ML estimates (not calculations).

Within ML-r²SCAN+rVV10 shifted to the HSE06 gap, Cu₂SeS₃I₃Cl₉ (P1̄, triclinic) is found to have a 589 nm absorption coefficient due to k-conserving transitions of 0 per μm.